Machine-learning estimates, not calculations

Compound; Space group; System; Theory; Remark; (−/2−) defect level below the bottom of the conduction band [eV]
cubic boron monoarsenide; No. 216; vacancy–chlorine defect pair (V_B–Clᵢ); ML-HSE06; shallow levels aren't counted; 0.39